Estimated by a model fitted to DFT

Formula; Symmetry; System; Method; Remark; Result
TiO2; P42/mnm; I interstitial with charge -1, rutile; ML-estimated r2SCAN; -; activation energy for migration 1.39 eV
diamond cubic Si; Fd-3m; Si vacancy beside Ag replacing a Si atom; surrogate HSE06; shallow levels aren't counted; transition level for -1/-2 relative to the VBM 1.1 eV
2H-molybdenum disulfide; P63/mmc; complex of vanadium at an interstitial site and Re substituting for Mo; estimated DFT-HSE06; -; binding energy (> 0 is attractive) for Re_Mo^{+} + vanadium_i^{2+} ⇌ (Re_Mo–vanadium_i)^{3+} -0.83 eV
ZrSiO4; -; interstitial Pt atoms, q = 0, zircon-type; ML-HSE06; -; energy barrier for diffusion (excluding formation) 0.62 eV
3C-SiC; -; nearest-neighbor pair of Sb replacing a C atom and B substituting for Si; ML-predicted HSE06; -; fixed-charge binding energy for B_Si(-1) + Sb_C(+1) → B_Si–Sb_C(0) 1.95 eV
tetragonal ZrO2; -; Cd_Zr–V_Zr pair, q = -6; ML-estimated r2SCAN; -; long-range migration barrier 2.69 eV
bixbyite In2O3; Ia-3; vacancy left by a missing In atom next to a single In vacancy; ML-HSE06; -; binding energy for all-neutral constituents 1.31 eV
monoclinic Ga2O3; -; lutetium atom occupying a gallium site paired with a cobalt interstitial; ML-estimated HSE06; shallow levels aren't counted; energy of the +2/+1 transition above the valence band top 2.48 eV
α-Al2O3; -; Li at an interstitial site and substitutional Te on the O site side by side; ML-estimated HSE06; -; binding energy (positive if they attract) (between neutral defects) 0.56 eV
hexagonal La2O3; P-3m1; W_La-H_i pair; ML-HSE06; -; energy gain upon W_La(0) + H_i(-1) → W_La–H_i(-1) 0.64 eV
diamond; -; Br_C-C_i complex; ML-HSE06; shallow levels aren't counted; 0/-1 level, VBM-referenced 3.94 eV
fluorite CaF2; -; S on F's site next to a vacancy of F; ML-HSE06; shallow levels aren't counted; +5/+4 charge-state transition energy above the VBM 0.4 eV